Within ML-r2SCAN with hybrid band edges, a Be2Al2O5/monolayer WSe2 gate stack (remark: a learned potential made the glass; this method failed a lab check) is found to have a conduction band offset (insulator relative to the semiconductor) of 2.17 eV.